- ZrS$_2$(0001) [P$\bar{3}$m1] with a Li$_3$P(0001) [P6$_3$/mmc] overlayer: ML-r2SCAN+rVV10 (remark: this method failed a lab check) work of separation W$_{sep}$ 0.62 J m-2
- Si$_2$CN$_4$(100) [Aea2] with an InGaN$_2$(010) [Pmc2$_1$] [wurtzite (10-10)] overlayer: ML-r2SCAN+rVV10 (remark: this method failed a lab check) work of separation W$_{sep}$ 1.68 J m-2
- SrMg$_2$As$_2$(0001) [P$\bar{3}$m1] with a Ca$_2$Ge(001) [Pnma] overlayer: ML-r2SCAN+rVV10 (remark: this method failed a lab check) work of separation W$_{sep}$ 1.04 J m-2
- SrPd$_2$(100) [Fd$\bar{3}$m] with a Ca$_3$BN$_3$(110) [P4/mmm] overlayer: ML-r2SCAN+rVV10 (remark: this method failed a lab check) work of separation W$_{sep}$ 1.50 J m-2
- phosphorus(010) (Cmce) grown on RbNdTe2(10-14) (R-3m): ML-r2SCAN+rVV10 (remark: this method failed a lab check) work of separation W$_{sep}$ 0.33 J m-2
- SrNb$_2$O$_6$(010) [P2$_1$/c] with a ZnSnSb$_2$(101) [I$\bar{4}$2d] overlayer, fit 2: ML-r2SCAN+rVV10 (remark: this method failed a lab check) work of separation W$_{sep}$ 0.45 J m-2
- Cu$_2$ZnSiTe$_4$(001) [I$\bar{4}$2m] with a PrH$_2$(111) [Fm$\bar{3}$m] overlayer: ML-r2SCAN+rVV10 (remark: this method failed a lab check) work of separation W$_{sep}$ 1.16 J m-2
- Pb$_2$S(101) [P4$_3$2$_1$2] with a CaS(100) [Fm$\bar{3}$m] overlayer: ML-r2SCAN+rVV10 (remark: this method failed a lab check) work of separation W$_{sep}$ 0.52 J m-2
- LaSF(101) [P4/nmm] with a SrHfO$_3$(001) [Pnma] overlayer, fit 2: ML-r2SCAN+rVV10 (remark: this method failed a lab check) work of separation W$_{sep}$ 1.56 J m-2
- Ba$_5$Nb$_4$O$_{15}$(0001) [P$\bar{3}$m1] with a NaF(100) [Fm$\bar{3}$m] overlayer: ML-r2SCAN+rVV10 (remark: this method failed a lab check) work of separation W$_{sep}$ 0.47 J m-2
- Ge(110) [Fd$\bar{3}$m] with a NdN(100) [Fm$\bar{3}$m] overlayer, fit 2: ML-r2SCAN+rVV10 (remark: this method failed a lab check) work of separation W$_{sep}$ 1.07 J m-2
- GdGaO$_3$(110) [Pnma] with a RbBr(100) [Fm$\bar{3}$m] overlayer: ML-r2SCAN+rVV10 (remark: this method failed a lab check) work of separation W$_{sep}$ 0.48 J m-2